Machine-learning estimates.

[ML-r2SCAN] Se-Ta-As glass (34 at.% Ta and 16 at.% As, balance Se) (remark: a learned potential made the glass): dielectric constant κ (static) = 17
[ML-r2SCAN] monoclinic CsAg3Se2 (space group C2/m): predicted bandgap = 0.5 eV